Machine-learning estimates, not calculations

| compound | symmetry | system | functional | remark | result |
|---|---|---|---|---|---|
| ceria (CeO2) | - | In-Co pair (In_{Ce}–Co_{i}) | estimated HSE06 hybrid DFT | shallow levels aren't counted | (2−/−) CTL above the VBM 3.52 eV |
| diamond cubic Si | Fd-3m | interstitial Cu next to interstitial Na | ML-estimated HSE06 hybrid DFT | shallow levels aren't counted | (+/2+) CTL above the VBM 0.63 eV |
| α-quartz SiO2 | P3221 | Si on O's site next to interstitial Be | estimated HSE06 hybrid DFT | - | pair binding energy for (Si_{O}–Be_{i})^{+} from Si_{O}^{-} + Be_{i}^{2+} (isolated defects minus complex) 4.48 eV |
| zinc blende Si0.5Ge0.5 | No. 216 | Sb-H pair (Sb_{Si}–H_{i}), ordered mixed crystal | ML-HSE06 hybrid DFT | - | pair binding energy for neutral defects (isolated defects minus complex) 1.46 eV |